- Li2ZnSnTe2Se2 (space group C2, #5): ML-HSE06 estimated band gap 1.98 eV
- Cd3Te2Br2 (space group P42/nmc): ML-G0W0 with spin-orbit coupling estimated band gap 2.35 eV